InNi2Y6 (Immm)
functional: ML-r²SCAN
C13: 41 GPa

Al3NiLa (Pnma)
functional: ML-r²SCAN
C13: 54 GPa

Ca2Nb2O7 (P21)
functional: ML-r²SCAN
C13: 76 GPa

Cr5Te4Se4 (C2/m)
functional: ML-r²SCAN
C13: 31 GPa